To the reader: each result here is what a machine-learned model estimates the named functional would give, not a calculation or measurement. Some random noise has been added.

For the Sb-on-Si substitution at the interface of SiGe (001) with an overlayer of a-Ti0.8Si0.2O2 (remark: an idealized interface; a learned potential made the glass), the dopant segregation energy (positive if the dopant prefers the semiconductor interior to every interface site) at the ML-predicted r2SCAN level of theory is about -0.4 eV.
Evaluating the interfacial work of separation (both surfaces relaxed, impurity retained by the one that binds it more strongly) for the Pb (001)/N-terminated Ti3AlN (001) interface with 5.9e14 Cl atoms per square centimetre (remark: this method has passed no lab check, and failed one on pairs that react) with ML-predicted r2SCAN+rVV10 gives 0.4 J/m^2.
The work of separation (relaxed, with the impurity staying on whichever surface gives the lower energy) obtained with ML-predicted r2SCAN+rVV10 for TiN (001) on VB (101) with 1/3 ML of Cl between them (remark: this method has passed no lab check, and failed one on pairs that react) is 0.7 J/m^2.
The ML-predicted HSE06 data give the complex binding energy (positive means attraction) for neutral pair from neutral constituents for Cd on In's site next to Ru on In's site in zinc-blende InP (F-43m) as 0.6 eV.
The ML-predicted HSE06 number for the interstitial-to-cluster binding energy of a complex of one vacancy and one Sn on adjoining lattice sites in α-germanium after capturing the W_i defect (remark: all defects neutral) is 2.9 eV.
Note on H at an interstitial site at the boundary between SiGe (110) and a film of V3Ge (remark: an idealized interface): bulk-to-interface segregation energy with ML-predicted r2SCAN is -1.58 eV.
For a system consisting of an overlayer of Ni (001) on YF3 (111) with 6.7e14 S atoms per square centimetre at the buried interface (remark: not checked against measurements), the ML-predicted r2SCAN work of adhesion (energy per area to part the interface into relaxed surfaces, leaving the impurity where the energy is lower) is about 0.0 J/m^2.
We consider the In_Ge substitutional defect at the HfSi2/Ge (110) interface (remark: an idealized interface), for which the ML-predicted r2SCAN dopant segregation energy (best interface site relative to the semiconductor interior, negative if the interface is preferred) is about -0.6 eV.
The ML-predicted r2SCAN prediction for the segregation energy (energy change on moving the dopant from inside the semiconductor to its most stable interface site) of the Bi_Si substitutional defect at the Yb (fcc)/SiGe (110) interface (remark: an idealized interface) is about -1.8 eV.
ML-predicted HSE06 binding energy (neutral defects, positive if bound) for the V<sub>Se</sub>–P<sub>Se</sub> complex in 2H-tungsten(IV) selenide (P6<sub>3</sub>/mmc): about 0.32 eV.
ML-predicted r2SCAN predicts the relaxed film-substrate work of separation for the Au (111)/Sc2O3 (110) boundary decorated with Cl impurities at 1.3e15 cm⁻² (remark: not checked against measurements) to be about 0.4 J/m^2.
According to ML-predicted HSE06, the binding energy (positive if they attract) (between neutral defects) for Ag on Hf's site next to interstitial Mo in monoclinic HfO2 (P21/c) equals 6.6 eV.
ML-predicted r2SCAN predicts the work of separation (relaxed, with the impurity staying on whichever surface gives the lower energy) for Cu (001) on W2C (111) with S at a dose of 1.0e15 cm^-2 where the two meet (remark: not checked against measurements) to be 0.98 J/m^2.
